Rough figures, taken from calculations and perturbed at random

Compound & Space group & Case & Theory & Remark & Result \\
\hline
cubic C (carbon) & #227 & O–vacancy pair (O(C)–Vac(C)) & approximate HSE06 hybrid DFT & - & transition level ε(1+/0) measured from the VBM 1.61 eV \\
rutile tin(IV) oxide & #136 & Zn-Zn pair (Zn(Sn)–Zn(Sn)) & approximate HSE06 hybrid DFT & the host may rearrange around Zn_Sn–Zn_Sn(-1); the host may rearrange around Zn_Sn–Zn_Sn(-2) & transition level ε(1-/2-) measured from the VBM 1.61 eV \\
α-aluminium oxide & #167 & Ga-Ti pair (Ga(Al)–Ti(Al)) & approximate HSE06 hybrid DFT & - & transition level ε(1-/3-) measured from the VBM 7.79 eV \\
hexagonal lanthanum(III) oxide & #164 & Zr-vacancy pair (Zr(La)–Vac(O)) & approximate HSE06 hybrid DFT & - & transition level ε(3+/2+) measured from the VBM 4.19 eV \\